All results below come from a machine-learned surrogate that estimates what the named method would give; none is a calculation or measurement. Some random noise has been added.

System: a film of NiAl(110) on WB(112) (α-MoB structure) with C at an areal density of 10.4 nm^-2 at the interface (remark: not checked against measurements); functional: ML-r2SCAN; work of separation after relaxation: 2.27 J/m2.
Here the pair binding energy (neutral charge states, negative if unbound) for Cu at an interstitial site paired with interstitial F at nearest-neighbour distance in monoclinic ZrO2 is given by ML-HSE06 as 3.9 eV.
System: Sc occupying one Ge site in the first coordination shell of the Sc_i defect in SiGe, ordered as zinc blende (the real alloy is random); functional: ML-HSE06; binding energy (cost of moving the two defects far apart, all species neutral): about 2.5 eV.
The ML-HSE06 value of the neutral binding energy (referenced to the two isolated neutral defects, positive if pairing is favoured) for Bi on the O sublattice in the first coordination shell of an interstitial Hf atom in hafnon, HfSiO4 is 4.87 eV.
